Compound  Space group  Functional  Estimated electronic band gap [eV]
La2BiSbO4Se2  Amm2  ML-r²SCAN  1.75
Cu2In5Cd4ZrO5  P63/mmc  ML-r²SCAN  0.00